Q: What does ML-r2SCAN+U give for a KMnO₇P₂(110) slab in P2₁/c, #14?
A: The E_surf is 0.57 J m-2.

Q: What does ML-RPBE give for a CdCe₂Cu₂(11-2) slab in C2/m, #12?
A: The RPBE adsorption energy of N₂ is -1.79 eV.

Task: estimate the ML-r2SCAN+rVV10 result for amorphous Nb39Hf38La17Si6 oxide (remark: a learned potential made the glass).
Answer: ρ 6.39 g/cm^3

Task: estimate the ML-r²SCAN result for H₆MgNa₂Ru in P-1, #2.
Answer: B0 44.4 GPa

Q: What does ML-r2SCAN+rVV10 give for Fe2Se3 in P-3m1 (remark: without LO-TO splitting)?
A: The ω_max(Γ) is 243 cm^-1.

Q: What does ML-r²SCAN give for RhV₂Zr₃ in Cmmm, #65?
A: The elastic shear modulus is 52 GPa.

Task: estimate the ML model of the study of adsorption in HSE06+D4 (starting from r2SCAN+rVV10's structures) result for the (100) surface of Cd2Nd2Te5 in C2.
Answer: E_ads(O) from HSE06+D4 0.71 eV

Task: estimate the ML-r2SCAN+rVV10 with HSE06 band edges result for Cu(001) on ZrO2(001) (baddeleyite structure).
Answer: electron Schottky barrier 1.20 eV

Q: What does ML-r2SCAN+rVV10 give for the (311) surface of Ca5Si2Te2 in Cmce?
A: The VBM depth below vacuum is 3.48 eV.

Task: estimate the ML-r2SCAN+rVV10 result for O₆SrTe₂Tl₂ in C2/m, #12.
Answer: valence-band hole effective mass 1.14 mₑ

Task: estimate the ML-r2SCAN+rVV10 with HSE06 band edges result for monolayer arsenene on Tl(0001) (remark: this method failed a lab check).
Answer: electron Schottky barrier 0.49 eV

Q: What does ML-r2SCAN+rVV10 give for MoNb₂Se₈Ta in Cmmm, #65?
A: The formation enthalpy is -0.88 eV atom⁻¹.

Task: estimate the ML-r2SCAN+rVV10 result for NaTlI4 in P21/c.
Answer: valence-band hole effective mass 1.85 mₑ

Task: estimate the ML-r²SCAN result for Ca4Sb2O in I4/mmm.
Answer: me* 0.29 mₑ

Task: estimate the ML-r2SCAN+U result for Ba₂Cr₂F₁₁K in I4/mmm, #139.
Answer: me* 5.2 mₑ

Q: What does ML-r2SCAN+rVV10 give for glassy (ZnO)₀.₄₉(SiO₂)₀.₂₈(MgO)₀.₂₃ (remark: a learned potential made the glass)?
A: The ρ is 3.95 g/cm^3.